Surrogate-model predictions

{"formula": "bct In(101)/hexagonal C(0001) interface", "xc": "ML-predicted r²SCAN+rVV10", "ideal work of separation [J m⁻²]": 0.3}
{"formula": "CuAu-type NbIr(100)/rhombohedral BiI₃(0001) interface", "xc": "ML-predicted r²SCAN+rVV10", "remark": "this method failed a lab check: work of separation", "ideal work of separation [J m⁻²]": 1.3}